Properties predicted by machine learning for known or invented materials (not calculations)

Within ML-r²SCAN+rVV10 with HSE06 band edges, the NiAl(110)–1L-WSSe (S side down) interface (remark: this method failed a lab check) is found to have a Schottky barrier Φn of 0.56 eV. Within ML-r²SCAN+rVV10 with HSE06 band edges, the IrO2(110)–1L-GeS interface (remark: this method failed a lab check) is found to have a Schottky barrier Φn of 1.40 eV. the Pd(100)–1L-Bi2Te3 interface was studied in ML-r²SCAN+rVV10 with HSE06 band edges (remark: this method failed a lab check), where its Schottky barrier Φn equals -0.38 eV. Within ML-r²SCAN+rVV10 with HSE06 band edges, monolayer WSSe (S side down) on Ni(100) (remark: this method failed a lab check) is found to have a Schottky barrier Φn of 0.70 eV. the Al(100)–1L-MoSSe (S side down) interface was studied in ML-r²SCAN+rVV10 with HSE06 band edges (remark: this method failed a lab check), where its Schottky barrier Φn equals 0.39 eV. the Pd(111)–1L-GeS interface was studied in ML-r²SCAN+rVV10 with HSE06 band edges (remark: this method failed a lab check), where its Schottky barrier Φn equals 1.07 eV. Within ML-r²SCAN+rVV10 with HSE06 band edges, the NiSi2(110)–1L-GaS interface (remark: this method failed a lab check) is found to have a Schottky barrier Φn of 1.08 eV. Within ML-r²SCAN+rVV10 with HSE06 band edges, the Ag(100)–1L-InSe interface (remark: this method failed a lab check) is found to have a Schottky barrier Φn of 0.12 eV. Within ML-r²SCAN+rVV10 with HSE06 band edges, monolayer HfS2 on NbC(100) (remark: this method failed a lab check) is found to have a Schottky barrier Φn of 0.25 eV. the Y(0001)–1L-WSSe (Se side down) interface was studied in ML-r²SCAN+rVV10 with HSE06 band edges (remark: this method failed a lab check), where its Schottky barrier Φn equals 0.64 eV. Within ML-r²SCAN+rVV10 with HSE06 band edges, the TiN(110)–1L-GeS interface (remark: this method failed a lab check) is found to have a Schottky barrier Φn of 1.23 eV. the VN(100)–1L-BiOI interface was studied in ML-r²SCAN+rVV10 with HSE06 band edges (remark: this method failed a lab check), where its Schottky barrier Φn equals -0.51 eV. the ZrTe2–1L-GaSe interface was studied in ML-r²SCAN+rVV10 with HSE06 band edges (remark: this method failed a lab check), where its Schottky barrier Φn equals 1.62 eV. Within ML-r²SCAN+rVV10 with HSE06 band edges, the NiSi2(111)–1L-HfSe2 interface (remark: this method failed a lab check) is found to have a Schottky barrier Φn of 0.28 eV. Within ML-r²SCAN+rVV10 with HSE06 band edges, the TiSe2–1L-MoTe2 interface (remark: this method failed a lab check) is found to have a Schottky barrier Φn of 1.38 eV. Within ML-r²SCAN+rVV10 with HSE06 band edges, monolayer GaS on Ga(010) (remark: this method failed a lab check) is found to have a Schottky barrier Φn of 0.88 eV. Within ML-r²SCAN+rVV10 with HSE06 band edges, monolayer BiOI on TiTe2 (remark: this method failed a lab check) is found to have a Schottky barrier Φn of 0.18 eV. Within ML-r²SCAN+rVV10 with HSE06 band edges, the Cr(110)–1L-SnSe2 interface (remark: this method failed a lab check) is found to have a Schottky barrier Φn of 0.53 eV. the Td-WTe2–1L-WSSe (Se side down) interface was studied in ML-r²SCAN+rVV10 with HSE06 band edges (remark: this method failed a lab check), where its Schottky barrier Φn equals 1.26 eV. the Zn(0001)–1L-WSSe (S side down) interface was studied in ML-r²SCAN+rVV10 with HSE06 band edges (remark: this method failed a lab check), where its Schottky barrier Φn equals 0.37 eV. Within ML-r²SCAN+rVV10 with HSE06 band edges, the Y(0001)–1L-HfSe2 interface (remark: this method failed a lab check) is found to have a Schottky barrier Φn of 0.17 eV. the Ta(110)–1L-WS2 interface was studied in ML-r²SCAN+rVV10 with HSE06 band edges (remark: this method failed a lab check), where its Schottky barrier Φn equals 0.84 eV. the Sc(10-10)–1L-WSe2 interface was studied in ML-r²SCAN+rVV10 with HSE06 band edges (remark: this method failed a lab check), where its Schottky barrier Φn equals 0.85 eV. the ZrTe2–1L-BiOBr interface was studied in ML-r²SCAN+rVV10 with HSE06 band edges (remark: this method failed a lab check), where its Schottky barrier Φn equals 0.13 eV. the Td-MoTe2–1L-Sb2Te3 interface was studied in ML-r²SCAN+rVV10 with HSE06 band edges (remark: this method failed a lab check), where its Schottky barrier Φn equals 0.32 eV. Within ML-r²SCAN+rVV10 with HSE06 band edges, the Tl(0001)–1L-antimonene interface (remark: this method failed a lab check) is found to have a Schottky barrier Φn of 0.55 eV. Within ML-r²SCAN+rVV10 with HSE06 band edges, the W(111)–1L-ZrNCl interface (remark: this method failed a lab check) is found to have a Schottky barrier Φn of -0.07 eV. Within ML-r²SCAN+rVV10 with HSE06 band edges, the Sc(0001)–1L-arsenene interface (remark: this method failed a lab check) is found to have a Schottky barrier Φn of 1.18 eV. Within ML-r²SCAN+rVV10 with HSE06 band edges, the HfN(100)–1L-α-In2Se3 (tetrahedral In down) interface (remark: this method failed a lab check) is found to have a Schottky barrier Φn of 0.02 eV. monolayer phosphorene on AuIn2(111) was studied in ML-r²SCAN+rVV10 with HSE06 band edges (remark: this method failed a lab check), where its Schottky barrier Φn equals 0.37 eV. the Cu(100)–1L-WSSe (S side down) interface was studied in ML-r²SCAN+rVV10 with HSE06 band edges (remark: this method failed a lab check), where its Schottky barrier Φn equals 0.50 eV. the Ag(111)–1L-MoTe2 interface was studied in ML-r²SCAN+rVV10 with HSE06 band edges (remark: this method failed a lab check), where its Schottky barrier Φn equals 0.42 eV.